Machine-learning estimates, not calculations

We ran ML-predicted r²SCAN+rVV10 on orthorhombic SrZnO2(001) covered by orthorhombic Ga(111) (remark: this method failed a lab check: work of separation) and found that its work of separation W_sep is 1.47 J/m². We ran ML-predicted r²SCAN+rVV10 on Pmmn RuB2(100) on I4/mmm Pt2Si(100) and found that its work of separation W_sep is 3.6 J/m². When cubic RuS2(100) covered by orthorhombic HfSi2(010) is calculated with ML-predicted r²SCAN+rVV10 (remark: this method failed a lab check: work of separation), the work of separation W_sep is 2.74 J/m². We ran ML-predicted r²SCAN+rVV10 on rhombohedral InF3(01-12) covered by cubic Cu2O(111) and found that its work of separation W_sep is 1.14 J/m². When tetragonal ZnSnP2(101) covered by hexagonal Zr(0001) is calculated with ML-predicted r²SCAN+rVV10 (remark: this method failed a lab check: work of separation), the work of separation W_sep is 2.99 J/m². When tetragonal V8N(100) covered by orthorhombic TiGe2(010) is calculated with ML-predicted r²SCAN+rVV10, the work of separation W_sep is 3.92 J/m². When R-3c LaCuO3(01-12) on Fm-3m Pt(110) is calculated with ML-predicted r²SCAN+rVV10, the work of separation W_sep is 3 J/m². When cubic HfIr3(100) covered by trigonal Ta2C(0001) is calculated with ML-predicted r²SCAN+rVV10, the work of separation W_sep is 7.22 J/m². When rhombohedral Sb2TeSe2(0001) covered by SiO2(001) (P41212) is calculated with ML-predicted r²SCAN+rVV10, the work of separation W_sep is 0.61 J/m². When rhombohedral B6O(01-12) covered by tetragonal MoO2(100) is calculated with ML-predicted r²SCAN+rVV10 (remark: this method failed a lab check: work of separation), the work of separation W_sep is 3.79 J/m². We ran ML-predicted r²SCAN+rVV10 on cubic TaC(100) covered by tetragonal TiAl(110) and found that its work of separation W_sep is 2.5 J/m². When Ce(111)/WSi2(110) (molybdenum disilicide structure) is calculated with ML-predicted r²SCAN+rVV10 (remark: this method has passed no lab check, and failed one on pairs that react), the work of separation W_sep is 3.08 J/m². When monoclinic CuAl(001) covered by cubic HoTl(100) is calculated with ML-predicted r²SCAN+rVV10, the work of separation W_sep is 3.18 J/m². When tetragonal ZnGeAs2(101) covered by tetragonal LaOF(100) is calculated with ML-predicted r²SCAN+rVV10, the work of separation W_sep is 0.82 J/m². When Co(0001)/SrO(001) (rock salt structure) is calculated with ML-predicted r²SCAN+rVV10 (remark: this method failed a lab check: a work of adhesion's change between two substrates), the work of separation W_sep is 1.03 J/m². We ran ML-predicted r²SCAN+rVV10 on Pm-3m SrTl(111) on P-6m2 NbN(10-10) and found that its work of separation W_sep is 1.52 J/m². When cubic TiW(100) [bcc (100)] covered by cubic Al(111) is calculated with ML-predicted r²SCAN+rVV10, the work of separation W_sep is 3.65 J/m². We ran ML-predicted r²SCAN+rVV10 on orthorhombic Y4C5(110) covered by tetragonal Nb5Se4(110) and found that its work of separation W_sep is 1.47 J/m². We ran ML-predicted r²SCAN+rVV10 on orthorhombic Cr3C(001) covered by hexagonal Hf(10-10) and found that its work of separation W_sep is 5.54 J/m². When trigonal SiO2(10-10) covered by monoclinic Pt3Si(11-1) is calculated with ML-predicted r²SCAN+rVV10 (remark: this method failed a lab check: work of separation), the work of separation W_sep is 2.31 J/m². We ran ML-predicted r²SCAN+rVV10 on tetragonal ZrO2(101) covered by tetragonal Cu2CdGeTe4(103) and found that its work of separation W_sep is 0.46 J/m². When Ca(111)/W-terminated W2B(001) (CuAl2 structure) is calculated with ML-predicted r²SCAN+rVV10 (remark: this method has passed no lab check, and failed one on pairs that react), the work of separation W_sep is 2.44 J/m². We ran ML-predicted r²SCAN+rVV10 on orthorhombic Cu2GeTe3(121) covered by hexagonal MoP(0001) and found that its work of separation W_sep is 3.01 J/m². We ran ML-predicted r²SCAN+rVV10 on P63/mmc Co(0001) on P63/mmc PdTe(10-10) and found that its work of separation W_sep is 1.92 J/m². We ran ML-predicted r²SCAN+rVV10 on orthorhombic KCuO2(010) covered by cubic PbF2(111) and found that its work of separation W_sep is 0.21 J/m². We ran ML-predicted r²SCAN+rVV10 on hexagonal MoP(0001) covered by cubic YPt2(111) and found that its work of separation W_sep is 4.2 J/m². We ran ML-predicted r²SCAN+rVV10 on Pb(001)/Pd2Si(0001) (Fe2P structure) (remark: this method has passed no lab check, and failed one on pairs that react) and found that its work of separation W_sep is 1.84 J/m². We ran ML-predicted r²SCAN+rVV10 on orthorhombic BaCl2(100) covered by tetragonal SnF4(001) and found that its work of separation W_sep is 0.21 J/m². When rhombohedral Y2C(0001) covered by orthorhombic NiSi(111) is calculated with ML-predicted r²SCAN+rVV10, the work of separation W_sep is 3.33 J/m². We ran ML-predicted r²SCAN+rVV10 on trigonal MgAl2C2(0001) covered by cubic Ni(111) (remark: this method failed a lab check: work of separation) and found that its work of separation W_sep is 2.38 J/m². We ran ML-predicted r²SCAN+rVV10 on P4/mmm Sr2Nb5O9(001) on Fd-3m Ti2C(110) and found that its work of separation W_sep is 2.4 J/m². When Fm-3m BaTe(100) on Pnma Ca2Sn(100) is calculated with ML-predicted r²SCAN+rVV10, the work of separation W_sep is 0.83 J/m².